# Values estimated by a neural network for real and hypothetical materials (not first-principles results)

With ML-r2SCAN+rVV10, we obtain for amorphous Zr71Li24La5 oxide (remark: a learned potential made the glass) a density (d) of 5.1 g/cc.
Calculations on a-In57Si15Te28 (at.%) with ML-r2SCAN+rVV10 (remark: a learned potential made the glass) yield a density (d) of 5.8 g/cc.
With ML-r2SCAN meta-GGA, we obtain for W53Ni30Al17 metallic glass (at.%) (remark: a learned potential made the glass) a density (d) of 14.2 g/cc.
With ML-r2SCAN+rVV10, we obtain for a-HfO2–Al2O3–La2O3 (58.2 mol% HfO2, 24.8 mol% Al2O3, 17 mol% La2O3) (remark: a learned potential made the glass) a density (d) of 6.8 g/cc.
Calculations on amorphous N65B35 with ML-r2SCAN meta-GGA (remark: a learned potential made the glass) yield a density (d) of 2.9 g/cc.
Calculations on a-SiO2–BaO–B2O3–Bi2O3 (46.3 mol% SiO2, 31.7 mol% BaO, 14.6 mol% B2O3, 7.3 mol% Bi2O3) with ML-r2SCAN+rVV10 (remark: a learned potential made the glass) yield a density (d) of 4.2 g/cc.
With ML-r2SCAN meta-GGA, we obtain for amorphous W56Cu24Hf20 (remark: a learned potential made the glass) a density (d) of 15.7 g/cc.
With ML-r2SCAN+rVV10, we obtain for amorphous Al49Si38Ti8Ba5 oxide (remark: a learned potential made the glass) a density (d) of 2.9 g/cc.
Calculations on a-HfO2–MgO–La2O3 (81.7 mol% HfO2, 13.6 mol% MgO, 4.7 mol% La2O3) with ML-r2SCAN+rVV10 (remark: a learned potential made the glass) yield a density (d) of 8.6 g/cc.
Calculations on a-P2O5–Ga2O3–SnO2 (33.1 mol% P2O5, 28.2 mol% Ga2O3, 38.7 mol% SnO2) with ML-r2SCAN+rVV10 (remark: a learned potential made the glass) yield a density (d) of 4.1 g/cc.
With ML-r2SCAN+rVV10, we obtain for a-B2O3–SiO2 (46 mol% B2O3, 54 mol% SiO2) (remark: a learned potential made the glass) a density (d) of 2.0 g/cc.
With ML-r2SCAN+rVV10, we obtain for a-HfO2–ZrO2–Y2O3 (52.5 mol% HfO2, 38.3 mol% ZrO2, 9.3 mol% Y2O3) (remark: a learned potential made the glass) a density (d) of 7.4 g/cc.